ReTcTe4 (P-1), (100) surface, from the bulk band edges by ML-HSE06 → E_vac − E_VBM 4.85 eV